According to ML-r²SCAN, the SmNi₂Si(121) surface in #62 has a surface energy of 1.5 J m-2.
According to ML-r²SCAN, the (21-30) surface of Ga4C3 in P63mc has a surface energy of 1.3 J m-2.
At the ML-r²SCAN level, the Sc₃Co₂Si₃(021) surface in #63 shows a surface energy of 1.6 J m-2.
According to ML-r²SCAN, the Zr₄RuCu(131) surface in #65 has a surface energy of 1.8 J m-2.
At the ML-r²SCAN level, the (110) surface of Ir2Ga5 in C2/c shows a surface energy of 1.1 J m-2.
At the ML-DFT-LDA level, the Hf₂Ge(001) surface in #140 shows a surface energy of 2.4 J m-2.
According to ML-r²SCAN, the (100) surface of Zn2HfMo4N8 in P2/m has a surface energy of 1.9 J m-2.
At the ML-r²SCAN level, the Zn₂SnPb₃O₉(001) surface in #71 shows a surface energy of 0.6 J m-2.
According to ML-r²SCAN, the Mo₂MnAs₂(310) surface in #127 has a surface energy of 1.1 J m-2.
At the ML-r²SCAN level, the (110) surface of Hf3TiN5 in Cmc21 shows a surface energy of 1.8 J m-2.
According to ML-r²SCAN+rVV10, the (H₃S)₂TiF₆(0001) surface in #150 has a surface energy of 0.1 J m-2.
At the ML-RPBE level, the (101) surface of MoAl2 in Pnma shows a surface energy of 1.7 J m-2.
At the ML-r²SCAN level, the Na₂NiGeO₄(211) surface in #82 shows a surface energy of 0.9 J m-2.
According to ML-r²SCAN, the (151) surface of Sc4CSe2 in Cmmm has a surface energy of 0.8 J m-2.
According to ML-r²SCAN, the MgMnTiO₄(013) surface in #74 has a surface energy of 1.1 J m-2.
At the ML-r²SCAN+rVV10 level, the Ag₃Sn₂Sb(112̄0) surface in #189 shows a surface energy of 0.7 J m-2.